formula & space group & functional & remark & minimum lattice thermal conductivity [W/(m K)] \\
\hline
Ru5PdPt6 & Immm & ML-DFT (r2SCAN) & probably metallic, and in good metals electrons carry most of the heat & 1.02 \\
LiDyO$_{2}$ & Pnma & ML-r²SCAN+rVV10 & - & 1.21 \\
Mg2Ga2SiGeIr2 & F-43m & ML-DFT (r2SCAN) & probably metallic, and in good metals electrons carry most of the heat & 0.742 \\
LaZn$_{2}$CoBi$_{4}$Pd & P4/mmm & ML-DFT (r2SCAN) & probably metallic, and in good metals electrons carry most of the heat & 0.438 \\
CoBi$_{2}$O$_{3}$Br$_{2}$ & P$\bar{1}$ & ML-r²SCAN+U+rVV10 & - & 0.501 \\
Zr$_{4}$NiPt$_{3}$ & Pm & ML-DFT (r2SCAN) & probably metallic, and in good metals electrons carry most of the heat & 0.690 \\
La2CoPt3Ge4 & P-4m2 & ML-DFT (r2SCAN) & probably metallic, and in good metals electrons carry most of the heat & 0.670 \\
Y$_{6}$HfCuSn$_{3}$Pd$_{5}$ & Cmcm & ML-DFT (r2SCAN) & probably metallic, and in good metals electrons carry most of the heat & 0.618 \\